ML estimates for materials that may not exist (not first-principles results)

* Hf0.72Sr0.14Zr0.14O0.74N0.74 glass: ML-DFT-r2SCAN (remark: a learned potential made the glass) static dielectric constant 22.7
* Cs6YS4 (P63mc), Cs_Y + Y_Cs antisite pair, charge: 0: ML-DFT-r2SCAN energy to exchange two nearby atoms 2.06 eV